These calculated values have been blurred a little, so none is exact

| Formula | Space group | Case | Theory | Result |
|---|---|---|---|---|
| wurtzite AlN | P63mc | Y on Al's site next to a vacancy of N | approximate HSE06 | donor level (+/0) below E$_{c}$ 1.82 eV |
| alpha-Al$_{2}$O$_{3}$ | R-3c, no. 167 | substitutional N impurity at the O site complexed with a substitutional Si impurity at the Al site (N$_{O}$–Si$_{Al}$) | approximate HSE06 | triple donor level (3+/2+) below E$_{c}$ 7.74 eV |